a film of ZrRuSi on AlGaAs2(001) was studied in ML-r²SCAN with HSE06 band edges (remark: this method failed a lab check), where its electron barrier equals 0.84 eV.

Within ML-r²SCAN with HSE06 band edges, a film of Ti3Pd5 on Si(001) (remark: this method failed a lab check) is found to have an electron barrier of 0.51 eV.

LaIr2 on ZnO(000-1) was studied in ML-r²SCAN with HSE06 band edges (remark: this method failed a lab check), where its electron barrier equals 0.05 eV.

MnAs on InAlP2(110) was studied in ML-r²SCAN with HSE06 band edges (remark: this method failed a lab check), where its electron barrier equals 1.07 eV.

a film of ScGa on Si(111), with interfacial Au was studied in ML-r²SCAN with HSE06 band edges (remark: this method failed a lab check), where its electron barrier equals 0.32 eV.

Within ML-r²SCAN with HSE06 band edges, a film of TaPd3 on β-Ga2O3(100) (remark: this method failed a lab check) is found to have an electron barrier of 0.61 eV.

ZrIr2 on AlGaN2(10-10) was studied in ML-r²SCAN with HSE06 band edges (remark: this method failed a lab check), where its electron barrier equals 2.02 eV.

Within ML-r²SCAN with HSE06 band edges, a film of Rh2Si on AlGaAs2(110) (remark: this method failed a lab check) is found to have an electron barrier of 0.84 eV.

a film of ScRh3 on InGaP2(110) was studied in ML-r²SCAN with HSE06 band edges (remark: this method failed a lab check), where its electron barrier equals 0.76 eV.

Within ML-r²SCAN with HSE06 band edges, ScSn2 on BAs(110) (remark: this method failed a lab check) is found to have an electron barrier of 1.45 eV.

a film of TaIr on O-terminated diamond(110) was studied in ML-r²SCAN with HSE06 band edges (remark: this method failed a lab check), where its electron barrier equals 3.35 eV.

Mo2B on Ge(110) was studied in ML-r²SCAN with HSE06 band edges (remark: this method failed a lab check), where its electron barrier equals 0.49 eV.

Within ML-r²SCAN with HSE06 band edges, a film of ErGa2 on Si(111), with interfacial Sn (remark: this method failed a lab check; 4f levels left out) is found to have an electron barrier of 0.33 eV.

Within ML-r²SCAN with HSE06 band edges, a film of ZrIr3 on diamond(001) (remark: this method failed a lab check) is found to have an electron barrier of 4.30 eV.

a film of Pt2Te3 on BP(110) was studied in ML-r²SCAN with HSE06 band edges (remark: this method failed a lab check), where its electron barrier equals 1.28 eV.

a film of ScNiGa2 on AlN(000-1) was studied in ML-r²SCAN with HSE06 band edges (remark: this method failed a lab check), where its electron barrier equals 2.01 eV.